Surrogate-model predictions

At the ML-HSE06 hybrid DFT level, a substitutional As atom adjacent to a substitutional Pd atom in diamond cubic elemental silicon (remark: shallow levels aren't counted) shows an ε(0/1+) − E<sub>v</sub> of 0.55 eV.
At the ML-predicted HSE06 hybrid DFT level, K incorporated on the Si sublattice adjacent to a Fe interstitial in α-quartz silicon(IV) oxide [No. 154] (remark: shallow levels aren't counted) shows an ε(3-/2-) − E<sub>v</sub> of 6.77 eV.
At the ML-estimated HSE06 hybrid DFT level, N incorporated on the O sublattice adjacent to a Na interstitial in baddeleyite-type hafnium(IV) oxide shows an E<sub>bind</sub> (neutral pair from neutral constituents, positive if bound) of 4.3 eV.
At the ML-estimated HSE06 hybrid DFT level, Mo incorporated on the Ga sublattice adjacent to Si incorporated on the O sublattice in monoclinic gallium sesquioxide (remark: shallow levels aren't counted) shows an ε(5+/6+) − E<sub>v</sub> of 1.21 eV.
At the ML-estimated HSE06 hybrid DFT level, a Cl interstitial adjacent to a Cr interstitial in hexagonal gallium mononitride (remark: shallow levels aren't counted) shows an ε(2+/3+) − E<sub>v</sub> of 1.05 eV.
According to surrogate HSE06 hybrid DFT, Ge incorporated on the B sublattice adjacent to a F interstitial in cubic boron monoarsenide has an E<sub>bind</sub> ((Ge<sub>B</sub>–F<sub>i</sub>)<sup>0</sup> from Ge<sub>B</sub><sup>1+</sup> + F<sub>i</sub><sup>1-</sup>, positive if bound) of 0.62 eV.
According to ML-estimated HSE06 hybrid DFT, a Cu interstitial adjacent to a K interstitial in α-aluminum(III) oxide [No. 167] has an E<sub>bind</sub> ((Cu<sub>i</sub>–K<sub>i</sub>)<sup>2+</sup> from Cu<sub>i</sub><sup>1+</sup> + K<sub>i</sub><sup>1+</sup>, positive if bound) of -0.13 eV.
At the ML-HSE06 hybrid DFT level, S on Te's site next to a vacancy of Te in ZnTe [F-43m] (remark: shallow levels aren't counted) shows an ε(0/2+) − E<sub>v</sub> of 1.01 eV.
At the estimated HSE06 hybrid DFT level, Mg incorporated on the Si sublattice adjacent to a K interstitial in beta-trisilicon tetranitride shows an E<sub>bind</sub> ((Mg<sub>Si</sub>–K<sub>i</sub>)<sup>0</sup> from Mg<sub>Si</sub><sup>1-</sup> + K<sub>i</sub><sup>1+</sup>, positive if bound) of 1.09 eV.
At the ML-predicted HSE06 hybrid DFT level, Mg incorporated on the Sn sublattice adjacent to Mg incorporated on the Sn sublattice in rutile tin(IV) oxide shows an E<sub>bind</sub> ((Mg<sub>Sn</sub>–Mg<sub>Sn</sub>)<sup>0</sup> from Mg<sub>Sn</sub><sup>0</sup> + Mg<sub>Sn</sub><sup>0</sup>, positive if bound) of 1.73 eV.
According to estimated HSE06 hybrid DFT, Hf diffusing interstitially in bixbyite yttrium sesquioxide [No. 206] (+4 charge state) has a migration barrier of 2.03 eV.
At the ML-HSE06 hybrid DFT level, B incorporated on the Ti sublattice adjacent to Ni incorporated on the Ti sublattice in antiferrodistortive strontium titanium trioxide (remark: shallow levels aren't counted) shows an ε(0/1+) − E<sub>v</sub> of 0.63 eV.
According to estimated HSE06 hybrid DFT, C on As's site next to Sc on In's site in CuAu-I ordered InGaAs2 [P-4m2] (an ordered alloy) has an E<sub>bind</sub> (neutral pair from neutral constituents, positive if bound) of -0.01 eV.
At the surrogate r2SCAN meta-GGA level, N migration by the vacancy mechanism in SiC [P63mc] (4H, on Si's site, paired with a vacancy of Si, charge 0) shows a migration barrier of 6.6 eV.
At the ML-HSE06 hybrid DFT level, Ga incorporated on the O sublattice adjacent to an O vacancy defect in A-lanthanum sesquioxide shows an E<sub>bind</sub> ((Ga<sub>O</sub>–Vac<sub>O</sub>)<sup>1+</sup> from Ga<sub>O</sub><sup>1-</sup> + Vac<sub>O</sub><sup>2+</sup>, positive if bound) of 1.35 eV.
According to surrogate HSE06 hybrid DFT, Ta incorporated on the Zn sublattice adjacent to a C interstitial in zinc-blende ZnS [No. 216] (remark: shallow levels aren't counted) has an E<sub>c</sub> − ε(1+/2+) of 3.01 eV.
At the ML-estimated r2SCAN meta-GGA level, Mo diffusing interstitially in zinc-blende cadmium(II) telluride [No. 216] (+3 charge state) shows a migration barrier of 1.28 eV.
According to estimated HSE06 hybrid DFT, As on Ge's site next to C on Ge's site in zinc-blende SiGe [F-43m] (an ordered alloy) has an E<sub>bind</sub> (E<sub>F</sub> = E<sub>v</sub> + E<sub>g</sub>/2, positive if bound) of -0.07 eV.
According to ML-predicted HSE06 hybrid DFT, B migration by the interstitial mechanism in InGaZnO4 [P2/m] (ordered crystalline, charge -1) has a migration barrier of 1.45 eV.
According to ML-predicted HSE06 hybrid DFT, P incorporated on the Ge sublattice adjacent to Ta incorporated on the Ge sublattice in hexagonal germanium(IV) oxide has an E<sub>bind</sub> ((P<sub>Ge</sub>–Ta<sub>Ge</sub>)<sup>0</sup> from P<sub>Ge</sub><sup>1+</sup> + Ta<sub>Ge</sub><sup>0</sup> + e⁻, positive if bound) of 1.45 eV.
At the ML-estimated HSE06 hybrid DFT level, B incorporated on the Be sublattice adjacent to Y incorporated on the Be sublattice in wurtzite beryllium monoxide shows an E<sub>bind</sub> ((B<sub>Be</sub>–Y<sub>Be</sub>)<sup>2-</sup> from B<sub>Be</sub><sup>1-</sup> + Y<sub>Be</sub><sup>1-</sup>, positive if bound) of 3.04 eV.
At the estimated HSE06 hybrid DFT level, Hf on Ti's site next to a vacancy of Ti in anatase TiO2 [I41/amd] shows an E<sub>bind</sub> ((Hf<sub>Ti</sub>–Vac<sub>Ti</sub>)<sup>0</sup> from Hf<sub>Ti</sub><sup>0</sup> + Vac<sub>Ti</sub><sup>0</sup>, positive if bound) of 0.15 eV.
At the ML-HSE06 hybrid DFT level, In incorporated on the Ga sublattice adjacent to a C interstitial in zinc-blende gallium monophosphide shows an E<sub>bind</sub> ((In<sub>Ga</sub>–C<sub>i</sub>)<sup>2+</sup> from In<sub>Ga</sub><sup>0</sup> + C<sub>i</sub><sup>2+</sup>, positive if bound) of 0.19 eV.
At the ML-estimated HSE06 hybrid DFT level, Re on Hf's site next to Ti on Hf's site in HfZrO4 [Pc] (an ordered alloy) shows an E<sub>bind</sub> ((Re<sub>Hf</sub>–Ti<sub>Hf</sub>)<sup>3+</sup> from Re<sub>Hf</sub><sup>3+</sup> + Ti<sub>Hf</sub><sup>0</sup>, positive if bound) of 0.3 eV.
According to surrogate HSE06 hybrid DFT, Zn incorporated on the Al sublattice adjacent to a vanadium interstitial in wurtzite aluminium nitride [No. 186] has an E<sub>bind</sub> ((Zn<sub>Al</sub>–vanadium<sub>i</sub>)<sup>1+</sup> from Zn<sub>Al</sub><sup>1-</sup> + vanadium<sub>i</sub><sup>2+</sup>, positive if bound) of 1.57 eV.
According to estimated HSE06 hybrid DFT, C incorporated on the O sublattice adjacent to Na incorporated on the Mg sublattice in periclase (magnesium monoxide) has an E<sub>bind</sub> ((C<sub>O</sub>–Na<sub>Mg</sub>)<sup>3-</sup> from C<sub>O</sub><sup>2-</sup> + Na<sub>Mg</sub><sup>1-</sup>, positive if bound) of -1.06 eV.
At the estimated r2SCAN meta-GGA level, Cr diffusing interstitially in bulk 2H-tungsten(IV) sulfide [No. 194] (+1 charge state) shows a migration barrier of 0.94 eV.
According to ML-estimated HSE06 hybrid DFT, W incorporated on the Mo sublattice adjacent to Y incorporated on the Mo sublattice in molybdenite (moly disulfide) [No. 194] (remark: shallow levels aren't counted) has an ε(2-/1-) − E<sub>v</sub> of 0.66 eV.
At the surrogate HSE06 hybrid DFT level, antisite Si on the Hf sublattice adjacent to Sr incorporated on the Si sublattice in zircon-type hafnium(IV) silicate shows an E<sub>bind</sub> (neutral pair from neutral constituents, positive if bound) of 2.04 eV.
According to ML-predicted r2SCAN meta-GGA, Hf migration by the interstitial mechanism in GaAs [F-43m] (zinc-blende, charge +1) has a migration barrier of 1.95 eV.
At the ML-predicted HSE06 hybrid DFT level, La incorporated on the Zr sublattice adjacent to Sb incorporated on the Zr sublattice in monoclinic zirconium(IV) oxide [No. 14] shows an E<sub>bind</sub> (neutral pair from neutral constituents, positive if bound) of 3.54 eV.
According to ML-predicted HSE06 hybrid DFT, Hf incorporated on the Zn sublattice adjacent to Si incorporated on the Zn sublattice in zincite (zinc monoxide) (remark: shallow levels aren't counted) has an ε(3+/4+) − E<sub>v</sub> of 2.14 eV.